Surrogate-model predictions

3C-SiC, N on C's site next to interstitial Li by ML-predicted HSE06 => binding energy for all-neutral constituents -0.25 eV
wurtzite ZnO (P6_3mc, #186), complex of a vanadium interstitial defect and Zn-site Lu by estimated HSE06 (remark: shallow levels aren't counted) => (3+/2+) CTL above the VBM 1.39 eV
α-Al2O3, In occupying one Al site paired with a single Ge atom replacing Al at nearest-neighbour distance by surrogate HSE06 => binding energy of the neutral pair 0.06 eV
rutile TiO2, Al on Ti's site next to interstitial Cr by ML-predicted HSE06 => binding energy (Fermi level at mid-gap) 0.48 eV
cassiterite (SnO2), C on O's site next to a vacancy of Sn by ML-estimated HSE06 (remark: shallow levels aren't counted) => energy of the +5/+4 transition above the valence band top 0.57 eV
tetragonal SrTiO3, Mo_Ti substitution next to a Cu interstitial by ML-predicted HSE06 (remark: shallow levels aren't counted) => ε(+3/+2) referenced to the valence band edge 2.63 eV
monoclinic ZrO2, complex of Cl substituting for O and a Na_i interstitial by ML-predicted HSE06 => binding energy (attraction positive) for Cl_O(+1) + Na_i(+1) → Cl_O–Na_i(+2) 0.01 eV
cubic diamond (C), Al substituting for C next to Se substituting for C by ML-HSE06 => fixed-charge binding energy for Al_C(-1) + Se_C(+2) → Al_C–Se_C(+1) 2.48 eV
silicon, Be-on-Si substitution in the first coordination shell of the Ga-on-Si substitution by ML-predicted HSE06 => binding energy of the neutral pair 0.3 eV
polar orthorhombic HfO2, As_Hf-N_O pair by ML-HSE06 => fixed-charge binding energy (q = +4) 1.06 eV
hexagonal La2O3, B replacing a La atom paired with a vacancy on the La site by ML-predicted HSE06 (remark: shallow levels aren't counted) => energy of the -3/-5 transition above the valence band top 4.96 eV
germanium, Nb on the Ge sublattice and one Cu atom in an interstitial position on neighbouring sites by ML-estimated HSE06 (remark: shallow levels aren't counted) => E(+2/0) − E_VBM 0.33 eV
α-quartz SiO2 (P3221), nearest-neighbor pair of substitutional nitrogen on the oxygen sublattice and lithium substituting for silicon by ML-predicted HSE06 (remark: shallow levels aren't counted) => ε(-1/-2) above the valence band maximum 4.74 eV
quartz-type GeO2, Nb substituting for Ge beside F in place of one O atom by ML-HSE06 (remark: shallow levels aren't counted) => +2/0 level below the conduction band minimum 2.27 eV
beta-Ga2O3 (C2/m), Ga at an interstitial site in the first coordination shell of a single Ti atom replacing Ga by ML-HSE06 => binding energy when E_F lies at mid-gap -0.92 eV
GaSb (F-43m), migration of interstitial Au, zinc-blende, charge +1 by ML-estimated r2SCAN => migration enthalpy 0.32 eV
wurtzite BeO, Hf on Be's site next to interstitial H by surrogate HSE06 => stabilization energy of the pair in Hf_Be(+2) + H_i(-1) → Hf_Be–H_i(+1) 3.31 eV
molybdenite (MoS2) (P63/mmc), interstitial Cu next to interstitial H by ML-estimated HSE06 => binding energy (positive if they attract) (Fermi level at the valence band's top) -0.27 eV
2H-WSe2 (P63/mmc), K at a site normally held by W paired with Si on the W sublattice at nearest-neighbour distance by estimated HSE06 (remark: shallow levels aren't counted) => depth of the -1/-2 level below the CBM 0.56 eV
zinc-blende InP, nearest-neighbour configuration of substitutional W on the In site and F on the P sublattice by estimated HSE06 (remark: shallow levels aren't counted) => +3/+2 ionization level above the VBM 0.47 eV
wurtzite AlN, single Na atom replacing Al directly beside the S_N substitutional defect by ML-HSE06 => complex binding energy, Na_Al(-1) + S_N(+1) → Na_Al–S_N(0) 1.06 eV
HfZrO4 (Pc), barium in place of one zirconium atom next to a tungsten atom occupying a hafnium site, an ordered alloy by estimated HSE06 (remark: shallow levels aren't counted) => E(-5/-6) − E_VBM 5.51 eV
BN (F-43m), Ag on B's site next to a vacancy of B by ML-estimated HSE06 => energy gain upon Ag_B(-1) + v_B(-1) → Ag_B–v_B(-2) 2.08 eV
alpha-GaN, 1NN complex of the Fe-on-Ga substitution with the Cl-on-N substitution by estimated HSE06 (remark: shallow levels aren't counted) => +2/+1 ionization level above the VBM 1.22 eV